Estimates, from a fitted model

For each compound: ML-estimated a lattice parameter [Å]; ML-estimated Debye temperature [kelvins]; ML-estimated melting point T_m [K]
hexagonal Sr3Co(CH)3 (P6_3/m), 7.86 323 1187
tetragonal CsEuFP (P4/nmm), 4.462 184 1240
cubic BPt3Tb (Pm-3m), 4.084 272 1904
cubic intermetallic HfSnAg2 (Fm-3m), 6.71 196 1347
cubic cesium barium fluoride (CsBaF3) (Pm-3m), 4.828 226 1274
trigonal calcium vanadium copper oxide (Ca3V2CuO9) (P3c1), 8.05 443 1653
tetragonal potassium iron arsenide (KFeAs) (P4/nmm), 4.112 243 1182
cubic intermetallic RbGa13 (Fm-3c), 10.43 269 587
cubic intermetallic La2CaCd (Fm-3m), 5.309 177 1103
cubic AgC4Cl4I (P-43m), 9.42 142 505
tetragonal Li2O7Se2Sr (I4/mmm), 5.583 343 1009
cubic Ba2O6SrTe (Fm-3m), 7.76 371 2294
tetragonal FS2SbSr (P4/nmm), 4.055 247 1140
rhombohedral La0.5Mn0.475Ca0.0238Sr0.0013FeO3 (R-3c), 5.530 472 1725
cubic intermetallic Fe2.048Ir0.013Rh1.287Sn0.652 (Pm-3m), 4.596 326 1505
tetragonal strontium gallium arsenide (SrGa2As2) (I4/mmm), 4.272 285 1387
I4/mmm CaCo0.3087Fe0.9262Ir0.665As2, 4.080 238 1400
cubic indium molybdenum selenide (InMo4Se8) (F-43m), 9.94 251 1534
hexagonal indium nickel phosphide (In2Ni12P7) (P-6), 9.01 375 1339
tetragonal erbium copper phosphide (ErCuP2) (P4/nmm), 3.746 313 1449
rhombohedral Sr2MgPt0.95Ir0.05O6 (R-3), 6.023 397 1836
cubic strontium vanadium iron oxide (SrVFeO4) (Fd-3m), 7.21 456 1715
cubic intermetallic Y4ZnCd (F-43m), 8.61 244 1193
R-3 Zr7Ca2O16, 7.78 569 2471
cubic Cl6SeTl2 (Fm-3m), 9.47 148 688
cubic rubidium europium bromide (Rb3EuBr6) (Fm-3m), 11.36 121 940
hexagonal Tc3Ge0.85Si0.15 (P6_3/mmc), 5.443 369 1910
P-62m Zr6Si2Ni, 7.31 362 2003
tetragonal terbium iron titanium germanide (Tb2FeTi4Ge2) (I4/mmm), 5.479 311 1640
cubic calcium europium iron antimonide (Ca0.9212Eu0.0588Fe4Sb12.08) (Im-3), 9.40 291 1126
hexagonal titanium vanadium sulfide (Ti0.89V0.11S) (P6_3/mmc), 4.653 520 1960
Fm-3m Sr3Cd8Se4, 4.886 205 1214